MgCr2V2S8 [Imm2] was studied in ML-r2SCAN (remark: without LO-TO splitting), where its highest optical phonon frequency at Γ equals 417 cm⁻¹.
SrGe2MnN4 [I222] was studied in ML-r2SCAN (remark: without LO-TO splitting), where its highest optical phonon frequency at Γ equals 792 cm⁻¹.
Cu3Sc2AlO6 [P-3m1] was studied in ML-r2SCANh (remark: without LO-TO splitting), where its highest optical phonon frequency at Γ equals 786 cm⁻¹.
BeZnSeS [P63/mmc] was studied in ML-HSEsol (remark: without LO-TO splitting), where its highest optical phonon frequency at Γ equals 622 cm⁻¹.
Within ML-r2SCAN, FeSe2 [Pnnm] (remark: without LO-TO splitting) is found to have a highest optical phonon frequency at Γ of 320 cm⁻¹.
Within ML-r2SCAN+rVV10, ordered Cd0.75Mg0.25S [P-43m] (remark: without LO-TO splitting) is found to have a highest optical phonon frequency at Γ of 334 cm⁻¹.
Ba3Be4Si4B4O21 [P21] was studied in ML-r2SCAN (remark: without LO-TO splitting), where its highest optical phonon frequency at Γ equals 1244 cm⁻¹.
PtSF2 [Pca21] was studied in ML-r2SCAN+rVV10 (remark: without LO-TO splitting), where its highest optical phonon frequency at Γ equals 594 cm⁻¹.